Formula & Symmetry & Method & Electrical resistivity at 300 K [μΩ-cm] \\
\hline
Sn4Cu4AlGe3 & I4/mmm & ML-PBEsol + SOC & 15 \\